# Estimates from a network trained on simulations for known or invented materials (not simulated directly)

Formula & Symmetry & Theory & ΔE$_{f}$ [eV per atom] \\
\hline
rhombohedral AuLaNa$_{2}$Se$_{2}$S & R-3m & ML-r²SCAN & -1.45 \\
Sr2AuSn & P4/mmm & ML-r²SCAN & -0.74 \\